ML estimates for real and hypothetical materials (not calculations).

Calculations on Bi₆SrO₈(SO₄)₂ in C2, #5 with ML-r2SCAN yield a heat of formation of -1.64 eV atom⁻¹.
With ML-r2SCAN, we obtain for La3Ta4SiNi5Rh2 in C2/m a heat of formation of -0.44 eV atom⁻¹.